Surrogate-model predictions

formula, theory, ideal work of separation (W_sep) [J/m2]
P63/mmc Ti2AlN (0001)/P63/mmc strontium (10-11) interface, ML-predicted r2SCAN+rVV10, 2